Rough figures, taken from calculations and perturbed at random

approximate HSE06 predicts that O on P's site next to Si on Ga's site in zinc-blende GaP has a charge-conserving binding energy for O_P(+1) + Si_Ga(+1) → O_P–Si_Ga(+2) of -0.11 eV.
approximate HSE06 gives W on Mo's site next to a vacancy of Mo in 2H-MoS2 (P63/mmc) (remark: W_Mo–v_Mo(-3) may not be converged) a -2/-3 thermodynamic level (from VBM) of 1.24 eV.
approximate HSE06 predicts that As on the C sublattice with O at a site normally held by C as its nearest neighbour in diamond has a +2/+1 transition level relative to the CBM (downward) of 5.23 eV.
approximate HSE06 predicts that an empty O lattice site adjacent to one Al atom in place of a host Sn atom in rutile SnO2 (P42/mnm) has a binding energy (positive if they attract) (between neutral defects) of 2.41 eV.
approximate HSE06 predicts that the Mg_Hf-W_Hf pair in Hf0.5Zr0.5O2 in hafnia's polar orthorhombic form, with Hf and Zr in alternate (001) planes has a transition level for 0/-1 relative to the VBM of 3.21 eV.
approximate HSE06 predicts that the F interstitial with the S-on-O substitution as its nearest neighbour in monoclinic HfO2 (remark: S_O–F_i can rearrange into a lower defect; the host may rearrange around F_i(0); F_i can rearrange into a lower defect) has a binding energy of the pair in charge state +2 of 2.4 eV.
approximate HSE06 gives a C_O substitution next to magnesium on the silicon site in low quartz (SiO2) (remark: C_O–Mg_Si(-4) may not be converged) a complex binding energy, C_O(-2) + Mg_Si(-2) → C_O–Mg_Si(-4) of -3.82 eV.
approximate HSE06 gives Cl on O's site next to Ti on Ga's site in β-Ga2O3 a binding energy (positive if they attract) (Cl_O(+1) + Ti_Ga(0) → Cl_O–Ti_Ga(+1)) of 0.32 eV.
approximate r2SCAN gives Au interstitial [-1] in rock-salt MgO a hopping barrier for long-range diffusion (in all three dimensions) of 1.42 eV.
approximate HSE06 gives S occupying one Ge site in the first coordination shell of Sn on the Ge sublattice in diamond-cubic Ge (Fd-3m) an association energy for S_Ge(+1) + Sn_Ge(0) → S_Ge–Sn_Ge(+1) of -0.03 eV.
approximate HSE06 predicts that the Cl_O-Zr_Al pair in α-Al2O3 (remark: Cl_O–Zr_Al(-2) has rearranged away from the named sites; the host may rearrange around Cl_O–Zr_Al(-2); some electrons of Cl_O–Zr_Al(-3) may be the host's own) has a transition level below conduction band (-2/-3) of 0.11 eV.
approximate HSE06 predicts that S in place of one As atom paired with the As vacancy in ZB GaAs (remark: S_As–v_As can rearrange into a lower defect; v_As can rearrange into a lower defect) has a binding energy of the complex formed via S_As(+1) + v_As(+1) → S_As–v_As(+2) of 0.01 eV.